At the ML model of the study of a defect (r2SCAN, against HSE06's band edges) level, an interstitial hydrogen atom (H_i) in trigonal La2O3 (P-3m1) (remark: further charges may be stable) shows a defect formation energy at mid-gap under the most favorable growth conditions of 1.00 eV. At the ML-r2SCAN meta-GGA level, amorphous Al0.58Ti0.42O0.82N0.594 (remark: a learned potential made the glass) shows a zero-frequency dielectric constant of 18.0. According to ML-r2SCAN meta-GGA, amorphous Si0.92Al0.07Ti0.01O1.711N0.169 (remark: a learned potential made the glass) has a per-atom formation energy of -2.72 eV/atom. According to ML-r2SCAN+rVV10, amorphous Ni38In35Zr22Hf5 oxide (remark: a learned potential made the glass) has an energy of formation ΔE_f of -2.36 eV/atom. At the ML-r2SCAN+rVV10 level, amorphous Si0.59Al0.29Zr0.12O0.833N0.681 (remark: a learned potential made the glass) shows a mass density of 3.25 g/cm³. At the ML-r2SCAN+rVV10 level, amorphous Nb84Y16 oxide (remark: a learned potential made the glass) shows a Young's modulus of 73 GPa. According to ML-r2SCAN+rVV10, MAX-phase Ti2AlN(0001) on a cubic SrTiO3(110) substrate (remark: this method failed a lab check) has a work of separation W_sep of 2.85 J/m2. According to ML-HSE06 + SOC, In0.6875Ga0.3125As0.875P0.125/In0.9375Al0.0625As0.375P0.625 on InP(001) (remark: this method failed a lab check) has an E_c(In0.9375Al0.0625As0.375P0.625) - E_c(In0.6875Ga0.3125As0.875P0.125) of 0.25 eV. At the ML-r2SCAN and r2SCAN+rVV10 level, CdZn2Te2Se (Cmc21) shows a high-frequency dielectric constant ε_∞ of 7.25. According to ML-r2SCAN+rVV10, orthorhombic ZnRb2S2 (Ibam) has an effective mass of electrons of 0.31 mₑ. According to ML-r2SCAN+rVV10 with HSE06 band edges, cubic CoSi(110)/cubic Li2Te(110), coincidence cell 2 (remark: this method failed a lab check) has a Schottky barrier height for electrons of 1.22 eV. According to ML-r2SCAN0, triclinic MgCaBaF6 (P1) has a high-frequency dielectric constant ε_∞ of 2.03. According to ML-r2SCAN meta-GGA, TaB2 on O-terminated diamond(111) has an interfacial energy σ of -5.10 J/m2. According to ML-HSE06 hybrid DFT, NiCN2 (P63/mmc) has a predicted bandgap energy of 3.17 eV. According to an ML model of a learned potential, amorphous Si80As17Sb3 (at.%) has a mass density of 3.85 g/cm³. According to ML-r2SCAN+rVV10, amorphous Zr0.66Si0.34O1.825N0.117 (remark: a learned potential made the glass) has an energy of formation ΔE_f of -3.27 eV/atom.